Neural-network predictions for possibly hypothetical materials

Q: What does ML-r2SCAN+rVV10 give for Ac<sub>2</sub>Te<sub>2</sub>Se [No. 9] (temperature: 300 K)?
A: The median free path (heat carriers) is 17.7 nm.

Q: What does ML-r2SCAN+U+rVV10 give for Al<sub>2</sub>RbCs<sub>2</sub>Br<sub>9</sub> [No. 194] (temperature: 300 K)?
A: The median free path (heat carriers) is 3.9 nm.

Q: What does ML-DFT-r2SCAN give for Cu<sub>3</sub>Y<sub>8</sub>LiP<sub>4</sub>O<sub>8</sub> [No. 164] (temperature: 300 K)?
A: The median free path (heat carriers) is 19.7 nm.

Q: What does ML-DFT-r2SCAN give for Li<sub>2</sub>K<sub>2</sub>GeO<sub>4</sub> [No. 2] (temperature: 300 K)?
A: The median free path (heat carriers) is 13.8 nm.

Task: estimate the ML-DFT-r2SCAN result for SnSrGeO<sub>5</sub> [No. 15] (temperature: 300 K).
Answer: median free path (heat carriers) 13.7 nm

Task: estimate the ML-DFT-r2SCAN result for Ra2CuO3 [Immm] (at 300 K).
Answer: median free path (heat carriers) 31.7 nm

Task: estimate the ML-r2SCAN+rVV10 result for Ba<sub>2</sub>GeSe<sub>2</sub>S<sub>2</sub> [No. 40] (temperature: 300 K).
Answer: median free path (heat carriers) 28.7 nm

Q: What does ML-DFT-r2SCAN give for PdAs2F9 [P321] (at 300 K)?
A: The median free path (heat carriers) is 6.3 nm.

Task: estimate the ML-r2SCAN+rVV10 result for Ca<sub>9</sub>Ra<sub>6</sub>Sb<sub>8</sub>P<sub>12</sub> [No. 11] (temperature: 300 K).
Answer: median free path (heat carriers) 26.4 nm

Q: What does ML-r2SCAN+rVV10 give for BiIrSe [Pmn21] (at 300 K)?
A: The median free path (heat carriers) is 93 nm.

Task: estimate the ML-r2SCAN+U result for Ca3NiO4 [R-3] (at 300 K).
Answer: median free path (heat carriers) 29.8 nm

Task: estimate the ML-DFT-r2SCAN result for SnHf<sub>3</sub>Ca<sub>4</sub>O<sub>12</sub> [No. 2] (temperature: 300 K).
Answer: median free path (heat carriers) 44 nm

Task: estimate the ML-DFT-r2SCAN result for WZn<sub>2</sub>CuO<sub>6</sub> [No. 146] (temperature: 300 K).
Answer: median free path (heat carriers) 18.1 nm

Q: What does ML-r2SCAN+rVV10 give for ZrMgBr<sub>6</sub> [No. 163] (temperature: 300 K)?
A: The median free path (heat carriers) is 16.1 nm.

Task: estimate the ML-DFT-r2SCAN result for Ga<sub>2</sub>MnSeS<sub>3</sub> [No. 1] (temperature: 300 K).
Answer: median free path (heat carriers) 115 nm

Task: estimate the ML-DFT-r2SCAN result for monazite-type SrSeO<sub>4</sub> (temperature: 300 K).
Answer: median free path (heat carriers) 8.3 nm

Q: What does ML-r2SCAN+rVV10 give for GaInLi<sub>2</sub>Te<sub>4</sub> [No. 121] (temperature: 300 K)?
A: The median free path (heat carriers) is 83 nm.

Q: What does ML-DFT-r2SCAN give for paralstonite BaCa(CO3)2 (at 300 K)?
A: The median free path (heat carriers) is 13.9 nm.

Q: What does ML-DFT-r2SCAN give for In<sub>2</sub>O<sub>5</sub> [No. 12] (temperature: 300 K)?
A: The median free path (heat carriers) is 25.3 nm.

Task: estimate the ML-r2SCAN+rVV10 result for Sr<sub>2</sub>GeSe<sub>2</sub>S<sub>2</sub> [No. 40] (temperature: 300 K).
Answer: median free path (heat carriers) 18.1 nm

Task: estimate the ML-DFT-r2SCAN result for GaAlSr<sub>2</sub>O<sub>5</sub> [No. 74] (temperature: 300 K).
Answer: median free path (heat carriers) 11.9 nm

Task: estimate the ML-DFT-r2SCAN result for HgS2O7 [P21/c] (at 300 K).
Answer: median free path (heat carriers) 5.0 nm

Q: What does ML-DFT-r2SCAN give for BYO<sub>2</sub>Te [No. 107] (temperature: 300 K)?
A: The median free path (heat carriers) is 13.5 nm.

Task: estimate the ML-r2SCAN+U result for Sn<sub>2</sub>Fe<sub>4</sub>AlYCa<sub>3</sub>O<sub>16</sub> [No. 119] (temperature: 300 K).
Answer: median free path (heat carriers) 22.1 nm

Task: estimate the ML-r2SCAN+rVV10 result for GeMoO<sub>5</sub> [No. 14] (temperature: 300 K).
Answer: median free path (heat carriers) 33.5 nm

Q: What does ML-DFT-r2SCAN give for Ba<sub>5</sub>Se<sub>4</sub>S [No. 71] (temperature: 300 K)?
A: The median free path (heat carriers) is 41 nm.

Task: estimate the ML-DFT-r2SCAN result for Ga<sub>6</sub>ZnAg<sub>16</sub>B<sub>8</sub>PoS<sub>32</sub> [No. 82] (temperature: 300 K).
Answer: median free path (heat carriers) 6.8 nm

Q: What does ML-DFT-r2SCAN give for PbHgCs<sub>2</sub> [No. 63] (temperature: 300 K)?
A: The median free path (heat carriers) is 8.7 nm.

Task: estimate the ML-r2SCAN+rVV10 result for SeSn<sub>3</sub>S<sub>8</sub> [No. 166] (temperature: 300 K).
Answer: median free path (heat carriers) 60 nm

Task: estimate the ML-DFT-r2SCAN result for RuAl<sub>3</sub>O<sub>6</sub> [No. 148] (temperature: 300 K).
Answer: median free path (heat carriers) 62 nm

Task: estimate the ML-r2SCAN+U result for TaNiLaBaO<sub>6</sub> [No. 7] (temperature: 300 K).
Answer: median free path (heat carriers) 40 nm

Task: estimate the ML-DFT-r2SCAN result for GeF4 [I-43m] (at 300 K).
Answer: median free path (heat carriers) 3.13 nm